# Predictions of a model fitted to DFT for real and hypothetical materials

Calculations on SiSrTaOxNy glass (Si:Sr:Ta = 58:29:13, O:N = 70:30) with ML-r²SCAN (remark: a learned potential made the glass) yield a predicted electronic band gap taking tail states into account of 2.94 eV.